ML estimates for real and hypothetical materials

crystal, theory, remark, work of interfacial separation [J m-2]
IrSi (101)/rhombohedral GeTe (112̄0) junction, ML-r2SCAN+rVV10, this method failed a lab check, 1.53
BaMoO₄ (001)/Ba₃GeO (010) junction, ML-r2SCAN+rVV10, this method failed a lab check, 0.75